Machine-learning estimates, not calculations

crystal, functional, remark, work of separation [J/m^2]
film of tetragonal Hf3Te2 (001) on tetragonal V3B2 (100), ML-predicted r2SCAN+rVV10, -, 1.47
Ta (110)/LaAlO3 (10−10) interface, ML-predicted r2SCAN+rVV10, this method failed a lab check: a work of adhesion's change between two substrates, 1.88
R-3m PtTe(0001) on P63/mmc PtSb(10-11), ML-predicted r2SCAN+rVV10, -, 1.09
film of rhombohedral PdCoO2 (01-15) on tetragonal W2B (101), ML-predicted r2SCAN+rVV10, -, 4.32